Predictions of a model fitted to DFT for possibly hypothetical materials (not simulated directly)

Calculations on AgLaCaTe2Se (space group Cmcm, no. 63) (at 300 K) with ML-r²SCAN+rVV10 yield a median τph (heat carriers) of 8.9 ps.

Calculations on ZnHfO4 (space group Cmmm, no. 65) (at 300 K) with ML-r2SCAN yield a median τph (heat carriers) of 6.1 ps.

With ML-r2SCAN, we obtain for Ta3IrO9 (space group P63, no. 173) (at 300 K) a median τph (heat carriers) of 11.8 ps.

Calculations on CeZrS4 (space group C2/m) (at 300 K) with ML-r²SCAN+rVV10 yield a median τph (heat carriers) of 22.7 ps.

Calculations on Cs2TiOS2 (space group P21/c) (at 300 K) with ML-r2SCAN yield a median τph (heat carriers) of 3.89 ps.

With ML-r2SCAN, we obtain for Ba2Bi2Te7 (space group Imma) (at 300 K) a median τph (heat carriers) of 5.1 ps.

Calculations on MnK2Br4 (space group Pbam, no. 55) (at 300 K) with ML-r²SCAN+U yield a median τph (heat carriers) of 3.23 ps.

With ML-r²SCAN+U, we obtain for BVO4 (space group C2/m, no. 12) (at 300 K) a median τph (heat carriers) of 8.3 ps.

Calculations on AsP2O7 (space group Fdd2, no. 43) (at 300 K) with ML-r²SCAN+U yield a median τph (heat carriers) of 3.54 ps.

With ML-r2SCAN, we obtain for Y5InS8 (space group F-43m, no. 216) (at 300 K) a median τph (heat carriers) of 12.5 ps.

Calculations on RbSnAsS5 (space group Pbam) (at 300 K) with ML-r²SCAN+rVV10 yield a median τph (heat carriers) of 3.57 ps.

With ML-r2SCAN, we obtain for Rb2LiAlF6 (space group Fm-3m) (at 300 K) a median τph (heat carriers) of 5.1 ps.

With ML-r²SCAN+U, we obtain for Sr2MgFeC4O12 (space group P21, no. 4) (at 300 K) a median τph (heat carriers) of 3.74 ps.

Calculations on MgGe(BO3)2 (space group R-3) (at 300 K) with ML-r²SCAN+U yield a median τph (heat carriers) of 8.3 ps.

Calculations on RuNa2F6 (space group P42/mnm, no. 136) (at 300 K) with ML-r2SCAN yield a median τph (heat carriers) of 4.7 ps.

With ML-r²SCAN+U, we obtain for BaCrAs2O8 (space group C2/m, no. 12) (at 300 K) a median τph (heat carriers) of 1.80 ps.